Approximate values from a learned model for known or invented materials.

formula, space group, functional, P-wave velocity V_P [km s⁻¹]
ZrFe2Ga9, P4/mmm, ML-r2SCAN, 4.82
Mg2ZnSbN, P4/mmm, ML-r2SCAN, 5.63
Nb3Ga, R3c, ML-r2SCAN, 5.34
Cu2SiSb3Pd2Se10, P4/mmm, ML-r2SCAN+rVV10, 3.87